ML estimates for materials that may not exist.

[ML-r2SCAN+rVV10] Sb (0001) bonded to TeO2 (100) (remark: this method failed a lab check): W_sep = 0.21 J/m^2
[ML-r2SCAN+rVV10] Pd (001) bonded to NbSi2 (0001) (remark: this method failed a lab check): W_sep = 4.84 J/m^2
[ML-r2SCAN+rVV10] Ca (001) bonded to Pt2Si (101) (remark: this method failed a lab check): W_sep = 2.65 J/m^2
[ML-r2SCAN+rVV10] NiAl (110) bonded to Nb2O5 (100) (remark: this method failed a lab check): W_sep = 1.00 J/m^2
[ML-r2SCAN+rVV10] CoAl(110) on LaGaO3(100) (orthorhombic perovskite structure) (remark: this method failed a lab check): W_sep = 1.69 J/m^2
[ML-r2SCAN+rVV10] CuPd (110) bonded to RuSi (110) (remark: this method failed a lab check): W_sep = 3.67 J/m^2
[ML-r2SCAN+rVV10] TiN (001) bonded to YOF (0001) (remark: this method failed a lab check): W_sep = 0.47 J/m^2
[ML-r2SCAN+rVV10] In (101) bonded to Pt2Si (100) (remark: this method failed a lab check): W_sep = 2.18 J/m^2
[ML-r2SCAN+rVV10] Au (111) bonded to ThO2 (110) (remark: this method failed a lab check): W_sep = 0.81 J/m^2
[ML-r2SCAN+rVV10] Ni (001) bonded to LaInO3 (001) (remark: this method failed a lab check): W_sep = 2.14 J/m^2
[ML-r2SCAN+rVV10] Cd (0001) bonded to CaWO4 (112) (remark: this method failed a lab check): W_sep = 0.39 J/m^2
[ML-r2SCAN+rVV10] Ag (001) bonded to TiC (110) (remark: this method failed a lab check): W_sep = 2.37 J/m^2
[ML-r2SCAN+rVV10] Sn (100) bonded to RuB2 (210) (remark: this method failed a lab check): W_sep = 1.89 J/m^2
[ML-r2SCAN+rVV10] Tl (0001) bonded to OsB2 (110) (remark: this method failed a lab check): W_sep = 1.56 J/m^2
[ML-r2SCAN+rVV10] AgMg (110) bonded to YTaO4 (−111) (remark: this method failed a lab check): W_sep = 0.86 J/m^2
[ML-r2SCAN+rVV10] La (001) bonded to B-terminated TiB2 (0001) (remark: this method failed a lab check): W_sep = 4.39 J/m^2
[ML-r2SCAN+rVV10] Al3Sc (111) bonded to rock salt-type TaN (110) (remark: this method failed a lab check): W_sep = 3.21 J/m^2
[ML-r2SCAN+rVV10] K (110) bonded to TaN-terminated tungsten carbide-type TaN (10−11) (remark: this method failed a lab check): W_sep = 0.90 J/m^2
[ML-r2SCAN+rVV10] Fe(110) on V-ended V2AlC(0001) (211 MAX structure) (remark: this method failed a lab check): W_sep = 5.27 J/m^2
[ML-r2SCAN+rVV10] Cu (001) bonded to BaO (110) (remark: this method failed a lab check): W_sep = 1.14 J/m^2
[ML-r2SCAN+rVV10] Nb (110) bonded to Si2N2O (110) (remark: this method failed a lab check): W_sep = 2.55 J/m^2
[ML-r2SCAN+rVV10] CuPd (110) bonded to CaF2 (110) (remark: this method failed a lab check): W_sep = 0.60 J/m^2
[ML-r2SCAN+rVV10] Au(111) on C-ended Ti3AlC(111) (antiperovskite structure) (remark: this method failed a lab check): W_sep = 3.09 J/m^2
[ML-r2SCAN+rVV10] In (101) bonded to KCl (001) (remark: this method failed a lab check): W_sep = 0.25 J/m^2